Values estimated by a neural network for real and hypothetical materials (not simulated directly):

At the ML-r2SCAN+rVV10 level, BaIn2Te2Se2 (Cccm) shows a Debye temperature from the first moment of the phonon density of states of 210 K.

According to ML-r2SCAN+U shifted to the HSE06 gap, KMgTiCl6 (C2/c) has a direct absorption edge (α = 10 μm⁻¹) of 5.0 eV.

According to ML-r2SCAN meta-GGA, ordered Al0.5Ga0.5As0.5P0.5 (P63mc) has a Debye temperature from the first moment of the phonon density of states of 469 K.

At the ML-r2SCAN meta-GGA level, LiTlW2O8 (P2/c) (at 300 K) shows a percentage contribution of four-phonon processes to the scattering of heat-carrying phonons of 10.

At the ML-r2SCAN+rVV10 level, LiCrSnS4 (Pm) shows a predicted lowest direct bandgap of 1.5 eV.

At the ML-r2SCAN meta-GGA level, Y6NiSn2 (P-62m) shows a bare intraband plasma frequency ħω_p of 2.5 eV.

At the ML-r2SCAN meta-GGA level, Y3HfPd12 (P4/mmm) shows an imaginary part of the dielectric function at 633 nm of 20.

According to ML-r2SCAN meta-GGA, MgGdF5 (P4/mmm) has a r2SCAN band gap without spin-orbit coupling of 6.0 eV.

At the ML-r2SCAN meta-GGA level, YScAlAg (P63mc) shows a volumetric mass density of 5.0 g/cm^3.

According to ML-r2SCAN+rVV10, Sr4Ca2N2O3 (R-3c) has a predicted rate of change of the minimum vertical gap with the natural logarithm of volume of -3.2 eV.

According to ML-r2SCAN+rVV10, SmSbAt (P4/nmm) has a N(EF) including spin-orbit coupling of 0.28 per eV per atom.

At the ML-r2SCAN meta-GGA level, Ca2SrSc2O6 (I4/mmm) (calculated at 300 K) shows a phononic thermal diffusivity of 1.4 mm²/s.

At the ML-r2SCAN+U level, Cd4AlMoO8 (Cmmm) shows a fractional change in magnetic moment per fractional change in volume of 0.3.

At the ML-r2SCAN meta-GGA level, a neutral Sc vacancy in Zr5ScGe3 (P63/mcm) (Sc-rich) shows a change in total magnetization of -0.2 μB.

At the ML-r2SCAN meta-GGA level, La6CoAuIn2 (R-3) shows a density of states at the Fermi energy of 0.8 per eV per atom.

According to ML-r2SCAN meta-GGA, Cs4O (I41/amd) has a root-mean-square Fermi velocity of 3.2 ×10⁵ m/s.